Estimated by a model fitted to DFT

At the ML-estimated r2SCAN level, Cd(Hf) diffusing via V(Hf), q = -6 in monoclinic HfO2 shows a kinetic barrier to long-range diffusion of 2.36 eV.
According to ML-predicted HSE06, mobile interstitial H carrying total charge -1 in TiO2 (rutile) has a rate-limiting migration barrier of 0.7 eV.
At the ML-r2SCAN level, vacancy-assisted C on O sites (with V_O) carrying total charge 0 in GeO2 (rutile) shows a long-range migration barrier of 2.89 eV.
According to ML-r2SCAN, Pd_i, q = 0 in tetragonal ZrO2 has a migration barrier of 1.29 eV.
According to ML-r2SCAN, Hf atom at an interstitial site, q = +4 in Y2O3 (bixbyite) has a diffusion barrier of 2.07 eV.
At the ML-HSE06 level, vanadium hopping between interstitial positions in indium gallium zinc oxide (space group P2/m) (ordered crystalline, q=+2) shows a migration barrier of 1.16 eV.
According to ML-estimated r2SCAN, Zr migration by the interstitial mechanism in YOF (space group R-3m) (rhombohedral, charge +4) has a migration enthalpy of 2.44 eV.
According to surrogate r2SCAN, Ge atom at an interstitial site [0] in wurtzite ZnO has a diffusion barrier of 0.81 eV.
According to ML-estimated r2SCAN, the +1 state of interstitial Au atoms in cubic BN has a hopping barrier for long-range diffusion of 1.7 eV.
According to ML-estimated r2SCAN, the +1 state of Fe interstitial in LaAlO3 (rhombohedral) has a migration enthalpy of 1.95 eV.
According to surrogate r2SCAN, vacancy-mediated Nb_Cd (V_Cd partner), q = +1 in CdTe (space group F-43m) (zinc-blende) has a diffusion barrier of 1.52 eV.
According to surrogate HSE06, the +4 state of diffusing Ge interstitials in bixbyite Sc2O3 has a migration energy of 2.11 eV.
At the estimated HSE06 level, Ru(i) with charge +1 in Si2N2O (orthorhombic) shows an activation energy for migration of 0.62 eV.
At the surrogate r2SCAN level, O-site I with an adjacent O vacancy with charge +1 in α-Al2O3 shows a diffusion barrier of 4.69 eV.
According to estimated r2SCAN, migration of interstitial silver in C (space group Fd-3m) (diamond-cubic, charge +1) has an activation energy for migration of 0.73 eV.
According to ML-estimated r2SCAN, Pt on Ta moving with a neighbouring V_Ta in TaC (space group Fm-3m) (rock-salt) has a rate-limiting migration barrier of 4.55 eV.